Compound, Theory, Remark, W_sep [J/m²]
I-42m silver zinc tin sulfide (001)/P63mc beryllium oxide (0001)A, ML-r²SCAN+rVV10, this method failed a lab check, 0.9
Pnma antimony selenide (100)/P4132 Ta3Al2C(110), ML-r²SCAN+rVV10, this method failed a lab check, 2.3
P6/mmm TiB2(0001) on R-3m Tl2O(0001), ML-r²SCAN+rVV10, this method failed a lab check, 1.9
Fd-3m germanium(100)/P63/mmc Al5C3N(0001), ML-r²SCAN+rVV10, this method failed a lab check, 0.8
F-43m gallium phosphide (110)/Fm-3m zirconium nitride (100), ML-r²SCAN+rVV10, this method failed a lab check, 1.3
C2/c lanthanum niobate (110)/F-43m aluminum antimonide (110), ML-r²SCAN+rVV10, this method failed a lab check, 0.8
Pm-3m barium zirconate (110)/P63/mmc Pt2B(10-10), ML-r²SCAN+rVV10, this method failed a lab check, 1.8
"Pnnm FeP2(101) on F-43m CdS(100), fit 2", ML-r²SCAN+rVV10, this method failed a lab check, 1.6